Machine-learning estimates, not calculations

We ran ML-predicted r²SCAN+rVV10 on the Bi(0001)/tetragonal zirconia-structured HfO2(101) interface (remark: this method failed a lab check: a work of adhesion's change between two substrates) and found that its W_sep is 0.34 J/m².